Estimates from a network trained on simulations

With ML-r2SCAN+rVV10 shifted to the HSE06 gap, we obtain for Ba2Ca2TeS3 (P63/mmc) an estimated onset energy in excess of the band gap E_g of 0.843 eV.
Calculations on BeS3 (P2_1/m, no. 11) with ML-r2SCAN+rVV10 shifted to the HSE06 gap yield an estimated onset energy in excess of the band gap E_g of 0.512 eV.
With ML-r2SCAN+rVV10 shifted to the HSE06 gap, we obtain for Li3GdCl6 (Cmmm) an estimated onset energy in excess of the band gap E_g of 0.197 eV.
Calculations on Ga2BP3O12 (P63/m) with ML-r2SCAN shifted to the HSE06 gap yield an estimated onset energy in excess of the band gap E_g of 0.824 eV.
With ML-r2SCAN+U shifted to the HSE06 gap, we obtain for SrCrO(BO3) (Pnma) an estimated onset energy in excess of the band gap E_g of 0.286 eV.
Calculations on CsRbGd2S4 (P-6m2, no. 187) with ML-r2SCAN+rVV10 shifted to the HSE06 gap yield an estimated onset energy in excess of the band gap E_g of 0.361 eV.
Calculations on Rb2TlMg2F7 (I4/mmm, no. 139) with ML-r2SCAN shifted to the HSE06 gap yield an estimated onset energy in excess of the band gap E_g of 0.065 eV.
With ML-r2SCAN+rVV10 shifted to the HSE06 gap, we obtain for C14H28In4Sn2Br14N4 (P-1) an estimated onset energy in excess of the band gap E_g of 0.075 eV.
With ML-r2SCAN+rVV10 shifted to the HSE06 gap, we obtain for Rb6Sr4Al12Se13 (Im-3) an estimated onset energy in excess of the band gap E_g of 0.237 eV.
With ML-r2SCAN shifted to the HSE06 gap, we obtain for CsFePuO6 (P4_2nm, no. 102) an estimated onset energy in excess of the band gap E_g of 0.067 eV.
With ML-r2SCAN+rVV10 shifted to the HSE06 gap, we obtain for Li2TeO4 (C2/c, no. 15) an estimated onset energy in excess of the band gap E_g of 0.401 eV.
With ML-r2SCAN+U shifted to the HSE06 gap, we obtain for Ba2CrO4Cl (Pbcm) an estimated onset energy in excess of the band gap E_g of 0.119 eV.
With ML-r2SCAN+rVV10 shifted to the HSE06 gap, we obtain for C3H11Br3InNGe (P21/c) an estimated onset energy in excess of the band gap E_g of 0.076 eV.
Calculations on C18H30CoCl8O10 (P-1, no. 2) with ML-r2SCAN+rVV10 shifted to the HSE06 gap yield an estimated onset energy in excess of the band gap E_g of 1.052 eV.
With ML-r2SCAN+rVV10 shifted to the HSE06 gap, we obtain for C8H6ClNO4 (P-1) an estimated onset energy in excess of the band gap E_g of 0.066 eV.
With ML-r2SCAN+rVV10 shifted to the HSE06 gap, we obtain for C12H16Cl3S3B4 (P-1, no. 2) an estimated onset energy in excess of the band gap E_g of 0.090 eV.